Estimated by a model fitted to DFT

TbMg(110) [Pm-3m] deposited on zirconium tritelluride (10-1) [P2_1/m]
functional: ML-predicted r2SCAN+rVV10
work of separation W_sep: 1.93 J/m^2

Pnma TiB(101) on Cmcm NiB(110)
functional: ML-predicted r2SCAN+rVV10
work of separation W_sep: 6.1 J/m^2

iridium(111)–Ta-terminated ditantalum nitride (10−11) interface
functional: ML-predicted r2SCAN+rVV10
remark: this method has passed no lab check, and failed one on pairs that react
work of separation W_sep: 5.74 J/m^2

tantalum nitride (11-20) [P-6m2] deposited on niobium nitride (10-11) [P-6m2]
functional: ML-predicted r2SCAN+rVV10
work of separation W_sep: 4.06 J/m^2

lead(100) [Fm-3m] deposited on PdHg(101) [P4/mmm]
functional: ML-predicted r2SCAN+rVV10
work of separation W_sep: 1.51 J/m^2

diiridium phosphide (111) [Fm-3m] deposited on boron nitride (0001) [P6_3/mmc]
functional: ML-predicted r2SCAN+rVV10
remark: this method failed a lab check: work of separation
work of separation W_sep: 0.3 J/m^2

Ti5Al2C3(0001) [R-3m] deposited on ZrPtGe(001) [Pnma]
functional: ML-predicted r2SCAN+rVV10
work of separation W_sep: 4.43 J/m^2

niobium arsenide (103) [I4_1md] deposited on lithium telluride (111) [Fm-3m]
functional: ML-predicted r2SCAN+rVV10
remark: this method failed a lab check: work of separation
work of separation W_sep: 0.57 J/m^2

ZrNi3(0001) [P6_3/mmc] deposited on AuSn(0001) [P6_3/mmc]
functional: ML-predicted r2SCAN+rVV10
work of separation W_sep: 2.85 J/m^2

dinickel silicide (100) [Pnma] deposited on scandium diboride (11-20) [P6/mmm]
functional: ML-predicted r2SCAN+rVV10
work of separation W_sep: 3.95 J/m^2

Pnma Cr3C(001) on P63mc GaN(10-10)
functional: ML-predicted r2SCAN+rVV10
remark: this method failed a lab check: work of separation
work of separation W_sep: 3.98 J/m^2

gallium antimonide (110) [F-43m] deposited on KErS2(10-14) [R-3m]
functional: ML-predicted r2SCAN+rVV10
work of separation W_sep: 0.41 J/m^2

LaMg3(110) [Fm-3m] deposited on scandium aluminate (001) [Pnma]
functional: ML-predicted r2SCAN+rVV10
remark: this method failed a lab check: work of separation
work of separation W_sep: 1.83 J/m^2

hafnium germanate (001) [I4_1/a] deposited on cadmium sulfide (11-20) [P6_3mc]
functional: ML-predicted r2SCAN+rVV10
work of separation W_sep: 0.79 J/m^2

Fd-3m TiW(100) [bcc (100)] on P3121 IrGe4(0001)
functional: ML-predicted r2SCAN+rVV10
work of separation W_sep: 4.18 J/m^2

CuPd(110)–beryllium oxide (11−20) interface
functional: ML-predicted r2SCAN+rVV10
remark: this method failed a lab check: a work of adhesion's change between two substrates
work of separation W_sep: 0.88 J/m^2